Approximate values from a learned model for materials that may not exist.

ML-DFT-r2SCAN run on a-Al0.85Si0.11Ti0.04O1.575 (remark: a learned potential made the glass) finished: formation energy per atom = -3.1 eV per atom
ML-r²SCAN+D3 run on a-As5Ga27Se15Te53 (remark: a learned potential made the glass) finished: formation energy per atom = -0.2 eV per atom
ML-DFT-r2SCAN run on a-Al0.8Si0.17La0.03O1.585 (remark: a learned potential made the glass) finished: formation energy per atom = -3.1 eV per atom
ML-r²SCAN+D3 run on a-Ge19S46Si13Te22 (remark: a learned potential made the glass) finished: formation energy per atom = -0.3 eV per atom
ML-r²SCAN+D3 run on a-Ga31Sb69 (remark: a learned potential made the glass) finished: formation energy per atom = -0.2 eV per atom
ML-DFT-r2SCAN run on amorphous Si63Mg27Y10 oxynitride with 21% N (remark: a learned potential made the glass) finished: formation energy per atom = -2.6 eV per atom
ML-DFT-r2SCAN run on amorphous Si53Al47 oxynitride with 33% N (remark: a learned potential made the glass) finished: formation energy per atom = -2.3 eV per atom
ML-DFT-r2SCAN run on a-Si0.73Ti0.15Ca0.12OxNy (N/(N+O) = 0.08) (remark: a learned potential made the glass) finished: formation energy per atom = -2.8 eV per atom
ML-DFT-r2SCAN run on amorphous La42Al39Si13Ti6 oxide (remark: a learned potential made the glass) finished: formation energy per atom = -3.4 eV per atom
ML-DFT-r2SCAN run on amorphous Si60La36Ti4 oxynitride with 28% N (remark: a learned potential made the glass) finished: formation energy per atom = -2.7 eV per atom
ML-DFT-r2SCAN run on amorphous Ge57Ta35La8 oxynitride with 19% N (remark: a learned potential made the glass) finished: formation energy per atom = -2.2 eV per atom
ML-DFT-r2SCAN run on a-Sr0.51Si0.39Sc0.1OxNy (N/(N+O) = 0.07) (remark: a learned potential made the glass) finished: formation energy per atom = -3.1 eV per atom
ML-r²SCAN+D3 run on a-As10Ge41Sb7Se42 (remark: a learned potential made the glass) finished: formation energy per atom = -0.1 eV per atom
ML-r²SCAN+D3 run on amorphous Si14Sb5Ge81 (remark: a learned potential made the glass) finished: formation energy per atom = -0.2 eV per atom
ML-r²SCAN+D3 run on a-Ge19S77Si4 (remark: a learned potential made the glass) finished: formation energy per atom = -0.2 eV per atom
ML-DFT-r2SCAN run on a-Si0.52Y0.27Sc0.21OxNy (N/(N+O) = 0.05) (remark: a learned potential made the glass) finished: formation energy per atom = -3.2 eV per atom
ML-DFT-r2SCAN run on amorphous Ti58As42 oxide (remark: a learned potential made the glass) finished: formation energy per atom = -2.5 eV per atom
ML-DFT-r2SCAN run on a-Si0.37Ti0.26Y0.2La0.17O1.815 (remark: a learned potential made the glass) finished: formation energy per atom = -3.3 eV per atom
ML-DFT-r2SCAN run on a-Ti0.43La0.36Si0.21O1.82 (remark: a learned potential made the glass) finished: formation energy per atom = -3.3 eV per atom
ML-DFT-r2SCAN run on a-Sr0.5Si0.37Ti0.13O1.5 (remark: a learned potential made the glass) finished: formation energy per atom = -3.2 eV per atom
ML-r²SCAN+D3 run on a-Se43Si19Sn38 (remark: a learned potential made the glass) finished: formation energy per atom = -0.2 eV per atom
ML-r²SCAN+D3 run on a-Ge37Sb17Se10Te36 (remark: a learned potential made the glass) finished: formation energy per atom = 0.0 eV per atom
ML-r²SCAN+D3 run on a-As17Ge9Se51Te23 (remark: a learned potential made the glass) finished: formation energy per atom = 0.0 eV per atom
ML-DFT-r2SCAN run on amorphous Al58Si42 oxide (remark: a learned potential made the glass) finished: formation energy per atom = -3.0 eV per atom